compound	symmetry	case	method	remark	result
Cr₂AlVO₆	C2/c	-	ML-r2SCAN+U and HSE06	-	low-frequency dielectric constant 11.1
Si₄NbN₇	F4̄3m	-	ML-DFT-r2SCAN	-	predicted energy gap 1.50 eV
Zr4ON	R3	-	ML-DFT-r2SCAN	-	room-temperature resistivity 92 μΩ cm
Cu₀.₅₂Ni₀.₄₈ glass	-	-	ML-DFT-r2SCAN	a learned potential made the glass	mass density (ρ) 9.05 g/cc
Y₆ZnGe₂S₁₄	P3	(0001) face	ML-DFT-r2SCAN	-	ionisation energy 5.98 eV
monolayer WS₂/TaC(100)	-	-	ML-r2SCAN+rVV10	-	unrelaxed work of separation W_sep 0.65 J m-2
Ag₂Ti₆O₁₃	C2/m	(1 1 2) face, from the bulk band edges	ML-DFT-HSE06	-	ionisation energy 7.26 eV
TaTi2Nb3Mo2O20	R-3	-	ML-DFT-r2SCAN	-	direction-averaged coefficient of linear thermal expansion (CLTE) at 300 K 6.7 ×10⁻⁶ K⁻¹